SrSe (strontium selenide) (Pa-3) / ML-r2SCAN and r2SCAN+rVV10 / normal-incidence reflectivity from ε∞: 0.147
Cs3Y2I9 (C2/c) / ML-hybrid DFT (HSE06) / normal-incidence reflectivity from ε∞: 0.093
TaAl2Ge2O9 (P-1) / ML-hybrid DFT (HSE06) / normal-incidence reflectivity from ε∞: 0.102
KScW2O8 (potassium scandium tungstate) (Pmmn) / ML-hybrid DFT (HSE06) / normal-incidence reflectivity from ε∞: 0.088
CaYMgFe2O10 (P1) / ML-PBEsol+U / normal-incidence reflectivity from ε∞: 0.183
Mg2AlGaS5 (P-3m1) / ML-r2SCAN and r2SCAN+rVV10 / normal-incidence reflectivity from ε∞: 0.143
KBiTi2O6 (Pma2) / ML-DFT (r2SCAN) / normal-incidence reflectivity from ε∞: 0.144
Fr2AgPCl6 (Fm-3m) / ML-r2SCAN and r2SCAN+rVV10 / normal-incidence reflectivity from ε∞: 0.141
KTaP2O6(P2O7) (P212121) / ML-hybrid DFT (HSE06) / normal-incidence reflectivity from ε∞: 0.0543
LiTaO2 (P63/mmc) / ML-DFT (r2SCAN) / normal-incidence reflectivity from ε∞: 0.216
SeTaVO6 (Cc) / ML-hybrid DFT (HSE06) / normal-incidence reflectivity from ε∞: 0.129
Er3LiGeS7 (P63) / ML-DFT (r2SCAN) / normal-incidence reflectivity from ε∞: 0.192
Be12Zn3NiMo3O25 (P212121) / ML-DFT (r2SCAN) / normal-incidence reflectivity from ε∞: 0.117
Fe3In2Sb3O14 (C2/m) / ML-hybrid DFT (HSE06) / normal-incidence reflectivity from ε∞: 0.129
ZrTaTiO6 (P42nm) / ML-hybrid DFT (HSE06) / normal-incidence reflectivity from ε∞: 0.139
Ag3La2(GaO3)3 (Amm2) / ML-hybrid DFT (HSE06) / normal-incidence reflectivity from ε∞: 0.122
ZnOs2O9 (Cmc21) / ML-hybrid DFT (HSE06) / normal-incidence reflectivity from ε∞: 0.072
Na4HfTe4 (I-42m) / ML-r2SCAN and r2SCAN+rVV10 / normal-incidence reflectivity from ε∞: 0.124
Ag2CdTiSe2O2 (P-1) / ML-r2SCAN and r2SCAN+rVV10 / normal-incidence reflectivity from ε∞: 0.195
Al3TlN4 (Cm) / ML-hybrid DFT (HSE06) / normal-incidence reflectivity from ε∞: 0.151
TiZr3Se4S4 (P3m1) / ML-r2SCAN and r2SCAN+rVV10 / normal-incidence reflectivity from ε∞: 0.288
SbCaO(PO4) (P21/c) / ML-hybrid DFT (HSE06) / normal-incidence reflectivity from ε∞: 0.081
CeTe2S4 (P1) / ML-hybrid DFT (HSE06) / normal-incidence reflectivity from ε∞: 0.264
AcInZrF6 (P3m1) / ML-hybrid DFT (HSE06) / normal-incidence reflectivity from ε∞: 0.077